Neural-network predictions for possibly hypothetical materials

Calculations on MgPt<sub>5</sub>Sb<sub>4</sub> in P4/mmm, #123 with ML-r2SCAN yield an imaginary part of the dielectric constant due to interband transitions at 0.75 eV of 51.

With ML-r2SCAN, we obtain for Y5AgGa2 in I4/mcm an imaginary part of the dielectric constant due to interband transitions at 0.75 eV of 52.

With ML-r²SCAN+rVV10, we obtain for Ca<sub>3</sub>PtZn<sub>3</sub>Pd<sub>2</sub> in P-62m, #189 an imaginary part of the dielectric constant due to interband transitions at 0.75 eV of 48.

With ML-r2SCAN, we obtain for La<sub>13</sub>NiAg<sub>12</sub>Pt<sub>2</sub> in Fdd2, #43 an imaginary part of the dielectric constant due to interband transitions at 0.75 eV of 54.

With ML-r2SCAN, we obtain for Au<sub>8</sub>Na<sub>2</sub>Ni in C2/m, #12 an imaginary part of the dielectric constant due to interband transitions at 0.75 eV of 53.

Calculations on Ir2ZrAl in I4/mmm with ML-r2SCAN yield an imaginary part of the dielectric constant due to interband transitions at 0.75 eV of 4.5.

With ML-r2SCAN, we obtain for Cd<sub>2</sub>MgReO<sub>6</sub> in C2/m, #12 an imaginary part of the dielectric constant due to interband transitions at 0.75 eV of 0.41.

Calculations on Mg<sub>6</sub>AlSn<sub>3</sub>Pd<sub>4</sub> in I4/mmm, #139 with ML-r2SCAN yield an imaginary part of the dielectric constant due to interband transitions at 0.75 eV of 55.

With ML-r2SCAN, we obtain for Pd<sub>12</sub>Au<sub>3</sub>Ga in P4/mmm, #123 an imaginary part of the dielectric constant due to interband transitions at 0.75 eV of 54.

With ML-r2SCAN, we obtain for Mg<sub>5</sub>Al<sub>12</sub>Fe<sub>5</sub>NiPt in P4/mmm, #123 an imaginary part of the dielectric constant due to interband transitions at 0.75 eV of 37.

Calculations on La2Ag3RuGa4 in P-4m2 with ML-r2SCAN yield an imaginary part of the dielectric constant due to interband transitions at 0.75 eV of 52.

With ML-r2SCAN, we obtain for ScTi<sub>2</sub>Sn<sub>2</sub> in P4/mbm, #127 an imaginary part of the dielectric constant due to interband transitions at 0.75 eV of 33.

With ML-r2SCAN, we obtain for Ca3InBi3S8 in R-3m an imaginary part of the dielectric constant due to interband transitions at 0.75 eV of 1.1.

Calculations on Sr<sub>2</sub>Ti<sub>2</sub>InSn<sub>3</sub> in Cm, #8 with ML-r2SCAN yield an imaginary part of the dielectric constant due to interband transitions at 0.75 eV of 22.

Calculations on TaNbGe in P4/nmm, #129 with ML-r2SCAN yield an imaginary part of the dielectric constant due to interband transitions at 0.75 eV of 43.

Calculations on Ca2Ir2GaSn3 in Cm with ML-r2SCAN yield an imaginary part of the dielectric constant due to interband transitions at 0.75 eV of 30.

With ML-r2SCAN, we obtain for Y<sub>5</sub>Al<sub>2</sub> in Ibam, #72 an imaginary part of the dielectric constant due to interband transitions at 0.75 eV of 38.

With ML-r²SCAN+rVV10, we obtain for Ba<sub>5</sub>Hf<sub>3</sub>Bi<sub>10</sub> in Ia-3, #206 an imaginary part of the dielectric constant due to interband transitions at 0.75 eV of 15.

Calculations on Zr<sub>2</sub>ScAlN<sub>4</sub> in P6<sub>3</sub>/mcm, #193 with ML-r2SCAN yield an imaginary part of the dielectric constant due to interband transitions at 0.75 eV of 10.

Calculations on TcAl<sub>6</sub> in Cmcm, #63 with ML-r2SCAN yield an imaginary part of the dielectric constant due to interband transitions at 0.75 eV of 27.

With ML-r²SCAN+rVV10, we obtain for SrSbAl in Amm2, #38 an imaginary part of the dielectric constant due to interband transitions at 0.75 eV of 3.7.

Calculations on Y<sub>3</sub>Al<sub>4</sub>Sn<sub>2</sub> in C2/m, #12 with ML-r2SCAN yield an imaginary part of the dielectric constant due to interband transitions at 0.75 eV of 19.

With ML-r2SCAN, we obtain for La<sub>2</sub>PdIn<sub>6</sub> in P-3m1, #164 an imaginary part of the dielectric constant due to interband transitions at 0.75 eV of 53.

With ML-r2SCAN, we obtain for Pt11Ge6 in Amm2 an imaginary part of the dielectric constant due to interband transitions at 0.75 eV of 38.